Surrogate-model predictions for possibly hypothetical materials (not first-principles results):

crystal & space group & case & functional & remark & result \\
\hline
ScZn$_2$ & #141 & - & ML-r2SCAN & - & bulk modulus K 85 GPa \\
Ho$_2$O$_2$Se & #139 & - & ML-r2SCAN+U & - & bulk modulus K 99 GPa \\
Al$_2$Rh$_3$Ge (11$\bar{2}$0) & #164 & - & ML-RPBE & - & work function φ 4.70 eV \\
amorphous Al69La31 oxynitride with 50% N & - & - & ML-r2SCAN+rVV10 & a learned potential made the glass & formation energy per atom -2.37 eV atom⁻¹ \\
BaCa3Ag2 & C2/m & - & ML-r2SCAN & - & Drude plasma frequency 2.49 eV \\
Al$_2$TeO$_6$ & #62 & migration of the Te vacancy, ion charge: 3, path: the easiest & ML-r2SCAN on a learned potential's paths & - & activation barrier for hopping 2.63 eV \\
CuAlTe & #5 & - & ML-HSE06 & - & estimated bandgap energy 0.46 eV \\
LiMgSb & #186 & interchange of one Mg atom and one Li atom, charge: 0 & ML-r2SCAN+rVV10 & - & energy cost of swapping two nearby atoms 0.46 eV \\
ordered Al$_2$CSe$_{0.5}$S$_{0.5}$ & #82 & substitutional Ga on the Al site & ML-HSE06 & further charges may be stable & acceptor ionization energy (0/−) 2.75 eV \\
TlPd$_4$Se$_2$Br$_4$ & #111 & - & ML-r2SCAN & - & formation energy -0.43 eV atom⁻¹ \\
Y$_3$AgIn$_2$ & #164 & - & ML-r2SCAN+rVV10 & - & bulk modulus K 68 GPa \\
film of Ir(111) on NaTaO$_3$(010) & - & - & ML-r2SCAN+rVV10 with HSE06 band edges & - & electron Schottky barrier 0.99 eV \\